Surrogate-model predictions

Compound & Functional & Remark & Work of separation W$_{sep}$ [J/m2] \\
\hline
Pd$_{2}$B(010) (Pnnm)/MoTe$_{2}$(001) (P2$_{1}$/m) interface & estimated r2SCAN+rVV10 & - & 1.08 \\
Sn(110) (I4$_{1}$/amd)/Li(110) (Im$\bar{3}$m) interface & estimated r2SCAN+rVV10 & - & 1.66 \\
LaRh(010) (Cmcm)/CaZrO$_{3}$(010) (Pnma) interface & estimated r2SCAN+rVV10 & this method failed a lab check: work of separation & 2.19 \\
CuAu(110) (P4/mmm)/IrSi(011) (Pnma) interface & estimated r2SCAN+rVV10 & - & 2.72 \\
GaAs(100) (F$\bar{4}$3m)/AgCl(110) (Fm$\bar{3}$m) interface & estimated r2SCAN+rVV10 & - & 1.1 \\
Pa(110) (I4/mmm)/Li$_{3}$NbO$_{4}$(100) (I$\bar{4}$3m) interface & estimated r2SCAN+rVV10 & this method failed a lab check: work of separation & 1.99 \\
Fd-3m YRh2(111) on P-1 CaGe2O5(010) & estimated r2SCAN+rVV10 & this method failed a lab check: work of separation & 1.63 \\
SnO(001) (P4/nmm)/GeTe(100) (Fm$\bar{3}$m) interface & estimated r2SCAN+rVV10 & - & 0.29 \\
Cmcm YGe3(001) on Fm-3m Co2MnGa(111) & estimated r2SCAN+rVV10 & - & 3.6 \\
TiSi(110) (Pnma)/Ca$_{2}$Si(011) (Pnma) interface & estimated r2SCAN+rVV10 & this method failed a lab check: work of separation & 1.81 \\
Pt$_{3}$Si(10$\bar{1}$) (C2/m)/LaAlO$_{3}$(11$\bar{2}$0) (R$\bar{3}$c) interface & estimated r2SCAN+rVV10 & this method failed a lab check: work of separation & 1.95 \\
ZnAl$_{2}$O$_{4}$(110) (Fd$\bar{3}$m)/Ca$_{3}$WO$_{6}$(10$\bar{1}$) (P2$_{1}$/c) interface & estimated r2SCAN+rVV10 & - & 2.48 \\